Q: What does ML-r²SCAN+U give for HfCr2Sr3O9 (C2)?
A: The electron DOS effective mass is 14 m0.

Q: What does ML-r²SCAN give for MgCrO4 (Cmcm)?
A: The B is 68 GPa.

Q: What does ML-r²SCAN+rVV10 give for I4/mcm Ta2Ni(211) on R-3m KErS2(0001)?
A: The interface dipole Δ is 2.6 eV.

Q: What does ML-r²SCAN give for TiS (P63/mmc)?
A: The imaginary part of the dielectric constant due to interband transitions at 1.25 eV is 29.